Compound  Space group  System  Method  Diffusion barrier [eV]
niobium boride (NbB2)  P6/mmm  boron vacancy (V(B)) diffusion, path: the easiest  ML-r2SCAN on a learned potential's paths  1.42
magnesium zinc oxide (MgZn2O3)  Imm2  zinc vacancy (V(Zn)) diffusion, ion charge: 2, path: the easiest  ML-r2SCAN on a learned potential's paths  1.02
La2CuRuO6  P-1  O migration by the vacancy mechanism, charge: -2, path: the easiest  ML-HSE06 on a learned potential's paths  0.76
gallium antimonide (GaSb)  F-43m  migration of the antimony interstitial, path: the easiest  ML-r2SCAN+rVV10 on a learned potential's paths  0.32
AgCu2SbO4  P-4m2  oxygen vacancy (V(O)) diffusion, ion charge: 1, path: the easiest  ML-HSE06 on a learned potential's paths  0.64
BBi  C2/m  boron vacancy (V(B)) diffusion, path: the easiest  ML-r2SCAN on a learned potential's paths  1.28
AlAsTe  Pca2_1  migration of the aluminum interstitial, ion charge: 3, path: the easiest  ML-r2SCAN on a learned potential's paths  0.62
strontium tin oxide (Sr2SnO4)  Cmce  strontium vacancy (V(Sr)) diffusion, ion charge: 2, path: the easiest  ML-r2SCAN on a learned potential's paths  1.23
titanium vanadium carbide (TiV5C3)  C2/m  vanadium vacancy (v(V)) diffusion, path: the easiest  ML-r2SCAN on a learned potential's paths  2.51
actinium aluminum sulfide (AcAlS3)  Pnma  actinium vacancy (V(Ac)) diffusion, ion charge: 3, path: the easiest  ML-r2SCAN on a learned potential's paths  2.23
yttrium boride (Y4B5)  Pbam  yttrium vacancy (V(Y)) diffusion, path: the easiest  ML-r2SCAN on a learned potential's paths  1.37
Au3Cu  Pm-3m  Au migration by the interstitial mechanism, path: the easiest  ML-r2SCAN on a learned potential's paths  0.14
hafnium zirconium nitride (Hf3ZrN4)  Pm-3m  nitrogen vacancy (V(N)) diffusion, path: the easiest  ML-r2SCAN on a learned potential's paths  2.79
Ba2FeAsO6  P2_1/c  oxygen vacancy (V(O)) diffusion, ion charge: -2, path: the easiest  ML-HSE06 on a learned potential's paths  0.76
indium oxide (InO)  Pnnm  migration of the oxygen interstitial, path: the easiest  ML-r2SCAN on a learned potential's paths  1.05
ZnSe  P63mc  Zn migration by the vacancy mechanism, charge: 2, path: the easiest  ML-r2SCAN on a learned potential's paths  1.17
SrMgZn4S2O12  P21/c  Mg migration by the vacancy mechanism, charge: 2, path: the easiest  ML-HSE06 on a learned potential's paths  1.91
Sb3N  Pm-3m  Sb migration by the interstitial mechanism, charge: 1, path: the easiest  ML-HSE06 on a learned potential's paths  0.38
manganese phosphide (Mn2P)  Pbcn  phosphorus vacancy (V(P)) diffusion, path: the easiest  ML-r2SCAN on a learned potential's paths  0.98
Ti-Sn compound Ti2Sn  P-3m1  titanium vacancy (V(Ti)) diffusion, path: the easiest  ML-r2SCAN on a learned potential's paths  0.96
Y6Si2C3N4  P-1  yttrium vacancy (V(Y)) diffusion, ion charge: 3, path: the easiest  ML-r2SCAN on a learned potential's paths  2.23
Ti-Ir-Al compound TiIr2Al8  Immm  migration of the aluminum interstitial, path: the easiest  ML-r2SCAN on a learned potential's paths  0.52
CaLaAsSe  R3m  Se migration by the interstitial mechanism, path: the easiest  ML-r2SCAN+rVV10 on a learned potential's paths  0.61
SrSi2O2N2  Pbcn  strontium vacancy (V(Sr)) diffusion, ion charge: 2, path: the easiest  ML-r2SCAN on a learned potential's paths  1.21